Estimates, from a fitted model

Each compound, then its ML-estimated incompressibility [GPa]
Ir3TbGe3 | 177
Fe5Al7Ce | 125
Zn0.8Fe0.2Se | 60
ClZn | 18.0
Ga0.0754Fe0.8676O | 166
TiLiSi2O6 | 118
AgScS2 | 69
Ir13In9Er4 | 184
CeMn2P2 | 85
SnHfTiN | 162
Ga9Fe2Sr | 80
Pr0.882Lu0.018Fe4Bi12 | 64
Pd2PbO4 | 157
PtSr | 65
Ag4C5 | 69
CrRbGe2O6 | 92
YFe3.75Cr0.25P12 (Im-3) | 150
SiSe2O6 | 39.0
ZrC2 (Pa-3) | 198
ReBr4 | 13.4
Ba3Sb2Te2O12 | 60
Eu0.98Ba0.02B6 | 143
FeRb2SbO6 | 57
Gd3AlN0.8779F0.0272O0.1 | 82
Lu2Se3 | 55
NaInGe2Te6 | 22.7
CeMgSiTa | 82
CdZn2KF7 | 68
ScCaO3 | 140
Ga4B5 | 132
Mn5O14Tm6 | 146
Mo0.03Cr0.97B4 | 237